Estimated by a model fitted to DFT

When a defect pair of Sn at the Hf position and antisite Hf on the O sublattice (Sn_Hf–Hf_O) in monoclinic HfO2 is calculated with ML-predicted DFT-HSE06, the E_b (Hf_O^-2 + Sn_Hf^-2 ⇌ (Hf_O-Sn_Hf)^-4, positive = bound) is 0.88 eV.